{"formula": "Bi(0001) on β-YF3-structured YF3(010)", "xc": "ML-r²SCAN+rVV10", "remark": "this method failed a lab check", "reversible work per unit area to separate the interface into two free surfaces [J/m²]": 0.21}
{"formula": "Ni(001) on B-terminated rhenium diboride-structured ReB2(0001)", "xc": "ML-r²SCAN+rVV10", "remark": "this method failed a lab check", "reversible work per unit area to separate the interface into two free surfaces [J/m²]": 4.15}
{"formula": "Ni(111) on NiGe(011) (MnP structure)", "xc": "ML-r²SCAN+rVV10", "remark": "this method failed a lab check", "reversible work per unit area to separate the interface into two free surfaces [J/m²]": 3.01}
{"formula": "Hf(0001) on thortveitite-structured Sc2Si2O7(110)", "xc": "ML-r²SCAN+rVV10", "remark": "this method failed a lab check", "reversible work per unit area to separate the interface into two free surfaces [J/m²]": 1.78}
{"formula": "Pb(001) on Hf-terminated orthorhombic perovskite-structured SrHfO3(010)", "xc": "ML-r²SCAN+rVV10", "remark": "this method failed a lab check", "reversible work per unit area to separate the interface into two free surfaces [J/m²]": 0.55}
{"formula": "CuZn(110) on Mn5Si3-structured Ti5Si3(10−10)", "xc": "ML-r²SCAN+rVV10", "remark": "this method failed a lab check", "reversible work per unit area to separate the interface into two free surfaces [J/m²]": 3.14}
{"formula": "In(101) on A-type sesquioxide-structured La2O3(0001)", "xc": "ML-r²SCAN+rVV10", "remark": "this method failed a lab check", "reversible work per unit area to separate the interface into two free surfaces [J/m²]": 0.62}
{"formula": "NiAl(110) on MgAl2O4(001) (spinel structure)", "xc": "ML-r²SCAN+rVV10", "remark": "this method failed a lab check", "reversible work per unit area to separate the interface into two free surfaces [J/m²]": 0.65}
{"formula": "Co(0001) on lithiophosphate-structured Li3PO4(010)", "xc": "ML-r²SCAN+rVV10", "remark": "this method failed a lab check", "reversible work per unit area to separate the interface into two free surfaces [J/m²]": 0.67}
{"formula": "Re(0001) on TiSi-ended Ti5Si3(10−11) (Mn5Si3 structure)", "xc": "ML-r²SCAN+rVV10", "remark": "this method failed a lab check", "reversible work per unit area to separate the interface into two free surfaces [J/m²]": 4.29}
{"formula": "Ag(001) on Ti-ended CaTiO3(010) (orthorhombic perovskite structure)", "xc": "ML-r²SCAN+rVV10", "remark": "this method failed a lab check", "reversible work per unit area to separate the interface into two free surfaces [J/m²]": 0.88}
{"formula": "Co(0001) on fluorite-structured PbF2(111)", "xc": "ML-r²SCAN+rVV10", "remark": "this method failed a lab check", "reversible work per unit area to separate the interface into two free surfaces [J/m²]": 0.77}
{"formula": "CuZn(110) on Li-terminated γ-LiAlO2-structured LiAlO2(101)", "xc": "ML-r²SCAN+rVV10", "remark": "this method failed a lab check", "reversible work per unit area to separate the interface into two free surfaces [J/m²]": 0.62}
{"formula": "TiN(001) on S-terminated 211 MAX-structured Ti2SC(0001)", "xc": "ML-r²SCAN+rVV10", "remark": "this method failed a lab check", "reversible work per unit area to separate the interface into two free surfaces [J/m²]": 1.58}
{"formula": "Ir(001) on Si-ended RuSi(111) (caesium chloride structure)", "xc": "ML-r²SCAN+rVV10", "remark": "this method failed a lab check", "reversible work per unit area to separate the interface into two free surfaces [J/m²]": 4.55}
{"formula": "NiAl(110) on fluorite-structured CaF2(110)", "xc": "ML-r²SCAN+rVV10", "remark": "this method failed a lab check", "reversible work per unit area to separate the interface into two free surfaces [J/m²]": 0.61}
{"formula": "Sb(0001) on rhombohedral trifluoride-structured AlF3(10−10)", "xc": "ML-r²SCAN+rVV10", "remark": "this method failed a lab check", "reversible work per unit area to separate the interface into two free surfaces [J/m²]": 0.19}
{"formula": "Rh(111) on N-terminated ε-Fe2N-structured Ta2N(0001)", "xc": "ML-r²SCAN+rVV10", "remark": "this method failed a lab check", "reversible work per unit area to separate the interface into two free surfaces [J/m²]": 2.75}
{"formula": "Ba(110) on Ti-terminated Mn5Si3-structured Ti5Si3(0001)", "xc": "ML-r²SCAN+rVV10", "remark": "this method failed a lab check", "reversible work per unit area to separate the interface into two free surfaces [J/m²]": 1.60}
{"formula": "CuPd(110) on orthorhombic perovskite-structured CaTiO3(100)", "xc": "ML-r²SCAN+rVV10", "remark": "this method failed a lab check", "reversible work per unit area to separate the interface into two free surfaces [J/m²]": 1.08}
{"formula": "Cu(111) on anti-anatase-structured Mo2N(100)", "xc": "ML-r²SCAN+rVV10", "remark": "this method failed a lab check", "reversible work per unit area to separate the interface into two free surfaces [J/m²]": 3.05}
{"formula": "Sn(100) on lithiophosphate-structured Li3PO4(110)", "xc": "ML-r²SCAN+rVV10", "remark": "this method failed a lab check", "reversible work per unit area to separate the interface into two free surfaces [J/m²]": 0.30}
{"formula": "Sn(100) on orthorhombic perovskite-structured YAlO3(100)", "xc": "ML-r²SCAN+rVV10", "remark": "this method failed a lab check", "reversible work per unit area to separate the interface into two free surfaces [J/m²]": 0.74}
{"formula": "Cd(0001) on matlockite-structured LaOCl(001)", "xc": "ML-r²SCAN+rVV10", "remark": "this method failed a lab check", "reversible work per unit area to separate the interface into two free surfaces [J/m²]": 0.30}